ML-r2SCAN shifted to the HSE06 gap gives BaBiTe2F (space group P4/nmm, tetragonal) a refractive index at 589 nm (across c) of 2.71.
ML-r2SCAN shifted to the HSE06 gap predicts that Hf3SnO8 (space group I-42m, tetragonal) has a refractive index at 589 nm (across c) of 2.14.
ML-r2SCAN shifted to the HSE06 gap gives Sr2Re6S11 (space group R-3c, rhombohedral) a refractive index at 589 nm (across c) of 3.50.
ML-r2SCAN+U shifted to the HSE06 gap predicts that Gd2Mo2O7 (space group I41/a, tetragonal) has a refractive index at 589 nm (across c) of 2.39.